Surrogate-model predictions

## monoclinic HfO2 (P21/c), Nb substituting for Hf and Na at a site normally held by Hf on neighbouring sites
estimated HSE06 results
binding energy (positive if they attract) (Na_Hf(-1) + Nb_Hf(+1) → Na_Hf–Nb_Hf(0)): 0.44 eV